Output of a DFT surrogate for possibly hypothetical materials:

ML-r2SCAN+rVV10 run on amorphous P7S93 (remark: a learned potential made the glass) finished: density = 2.05 g/cm³
ML-r2SCAN+rVV10 run on amorphous Si0.62Mg0.17Ba0.11Al0.1O0.62N0.7 (remark: a learned potential made the glass) finished: density = 3.29 g/cm³
ML-r2SCAN+rVV10 run on amorphous Ge19Sb21Se60 (remark: a learned potential made the glass) finished: density = 4.77 g/cm³
ML-r2SCAN+rVV10 run on amorphous Si0.75B0.25O0.326N1.033 (remark: a learned potential made the glass) finished: density = 2.75 g/cm³
ML-r2SCAN+rVV10 run on amorphous 42.6In2O3–31.3Al2O3–13.9WO3–12.2SnO2 (mol%) (remark: a learned potential made the glass) finished: density = 5.80 g/cm³
ML-r2SCAN+rVV10 run on amorphous Li31As18Ga17Se34 (remark: a learned potential made the glass) finished: density = 4.28 g/cm³
ML-r2SCAN+rVV10 run on amorphous 91SiO2–9SnO2 (mol%) (remark: a learned potential made the glass) finished: density = 2.55 g/cm³
ML-r2SCAN+rVV10 run on amorphous In61Ti36Bi3 oxide (remark: a learned potential made the glass) finished: density = 6.00 g/cm³
ML-r2SCAN+rVV10 run on amorphous Ti86Sc14 oxide (remark: a learned potential made the glass) finished: density = 3.93 g/cm³
ML-r2SCAN+rVV10 run on amorphous 53.3SnO2–21.2Al2O3–25.5WO3 (mol%) (remark: a learned potential made the glass) finished: density = 5.70 g/cm³
ML-r2SCAN+rVV10 run on amorphous Ga0.4Si0.33Al0.27O0.666N0.666 (remark: a learned potential made the glass) finished: density = 3.82 g/cm³
ML-DFT (r2SCAN) run on Fe60Zr20Ni14B6 glass (remark: a learned potential made the glass) finished: density = 7.47 g/cm³
ML-r2SCAN+rVV10 run on amorphous 43SnO2–40.7GeO2–16.3In2O3 (mol%) (remark: a learned potential made the glass) finished: density = 5.93 g/cm³
ML-r2SCAN+rVV10 run on amorphous Si17Te67S16 (remark: a learned potential made the glass) finished: density = 4.60 g/cm³
ML-r2SCAN+rVV10 run on amorphous Ge23Te35S42 (remark: a learned potential made the glass) finished: density = 3.99 g/cm³
ML-r2SCAN+rVV10 run on amorphous La24Ge7Te34S35 (remark: a learned potential made the glass) finished: density = 5.23 g/cm³
ML-DFT (r2SCAN) run on amorphous Fe49Ta27Mn24 (remark: a learned potential made the glass) finished: density = 10.83 g/cm³
ML-r2SCAN+rVV10 run on amorphous 57.1SiO2–23.6B2O3–19.3Ta2O5 (mol%) (remark: a learned potential made the glass) finished: density = 3.74 g/cm³
ML-r2SCAN+rVV10 run on amorphous Si52Al48 oxynitride with 25% N (remark: a learned potential made the glass) finished: density = 2.84 g/cm³
ML-r2SCAN+rVV10 run on amorphous 49.7SnO2–13In2O3–22.6ZnO–14.7WO3 (mol%) (remark: a learned potential made the glass) finished: density = 6.62 g/cm³
ML-r2SCAN+rVV10 run on amorphous As41Zn28Te31 (remark: a learned potential made the glass) finished: density = 5.24 g/cm³
ML-r2SCAN+rVV10 run on amorphous 72WO3–28MgO (mol%) (remark: a learned potential made the glass) finished: density = 5.38 g/cm³
ML-r2SCAN+rVV10 run on amorphous Si70B18Sr12 oxide (remark: a learned potential made the glass) finished: density = 2.50 g/cm³
ML-r2SCAN+rVV10 run on amorphous 92.3La2O3–7.7ZrO2 (mol%) (remark: a learned potential made the glass) finished: density = 6.18 g/cm³
ML-r2SCAN+rVV10 run on amorphous 85.7SiO2–7.4B2O3–4Bi2O3–2.9Nb2O5 (mol%) (remark: a learned potential made the glass) finished: density = 2.68 g/cm³
ML-DFT (r2SCAN) run on amorphous Mo40B51Si9 (remark: a learned potential made the glass) finished: density = 7.34 g/cm³
ML-r2SCAN+rVV10 run on amorphous Ba0.36B0.35Bi0.29O0.272N0.699 (remark: a learned potential made the glass) finished: density = 5.40 g/cm³
ML-r2SCAN+rVV10 run on amorphous 49.4HfO2–38.2TeO2–7.9Nb2O5–4.5Ta2O5 (mol%) (remark: a learned potential made the glass) finished: density = 6.90 g/cm³
ML-DFT (r2SCAN) run on Ti72Zr18La10 glass (remark: a learned potential made the glass) finished: density = 5.30 g/cm³
ML-r2SCAN+rVV10 run on amorphous Hf0.58Si0.42O1.769N0.154 (remark: a learned potential made the glass) finished: density = 6.48 g/cm³
ML-r2SCAN+rVV10 run on amorphous 64.9HfO2–32WO3–3.1Al2O3 (mol%) (remark: a learned potential made the glass) finished: density = 7.62 g/cm³
ML-r2SCAN+rVV10 run on amorphous 40.3Y2O3–45SiO2–14.7B2O3 (mol%) (remark: a learned potential made the glass) finished: density = 4.02 g/cm³